Ni$_4$Sn$_3$Si (space group #11)
functional: ML-r2SCAN
estimated VBM–CBM gap: 0.00 eV

Mg$_3$ZnIn$_8$S$_{16}$ (space group #10)
functional: ML-r2SCAN+rVV10
estimated VBM–CBM gap: 1.46 eV